Rough figures, taken from calculations and perturbed at random.

Based on approximate r2SCAN+rVV10 with HSE06 band edges, the VBO (SrTiO₃ relative to Bi₂O₂Se) for a SrTiO₃(110) (Pm3̄m)/Bi₂O₂Se(103) (I4/mmm) stack is estimated at -1.52 eV.
As for a film of V₂O₅(001) (P2₁/m) on KLaS₂(0001) (R3̄m), the work of separation with approximate r2SCAN+rVV10 comes out at 0.82 J/m^2.
For a system consisting of F in the Rh matrix (T = 550 K), the approximate r2SCAN meta-GGA strongest segregation energy is -1.64 eV.
For the ΔE_seg (In₀.₅Ga₀.₅As bulk → interface) of a substitutional Mg impurity (Ga or In site) at the In₀.₅Ga₀.₅As/InP(001) interface (1.43×10¹⁴ per cm²), approximate r2SCAN meta-GGA yields 0.07 eV.
This section concerns Tiᵢ diffusion in rhombohedral lanthanum aluminum oxide (2+ charge state) (remark: At the highest saddle the closed shell isn't the lowest electronic state; If the spin changes on the way, to 2 unpaired electrons, the barrier in r2SCAN could be as low as 0.64 eV; If the spin changes on the way, to 2 unpaired electrons, the barrier in HSE06 could be as low as 0.59 eV), whose ΔEm ([1 2 1̄] direction) in approximate r2SCAN meta-GGA is about 0.78 eV.
For a system consisting of Ruᵢ diffusion in polar orthorhombic hafnium dioxide (1+ charge state, unpaired electrons: 1), the approximate r2SCAN meta-GGA ΔEm ([0 0 1] direction) is 3.0 eV.
For substitutional S on the Sb site at the InAs/GaSb(001) interface (1.33×10¹⁴ per cm²), the approximate r2SCAN meta-GGA ΔE_seg (GaSb bulk → interface) is about -0.24 eV.
